Surrogate-model predictions

{"compound": "Ti6Ge5(110) on a Pt(111) substrate", "method": "estimated r²SCAN+rVV10", "work of separation [J/m2]": 4.69}
{"compound": "Zr3Te(110) on a GaAs(110) substrate", "method": "estimated r²SCAN+rVV10", "remark": "this method failed a lab check: work of separation", "work of separation [J/m2]": 3.26}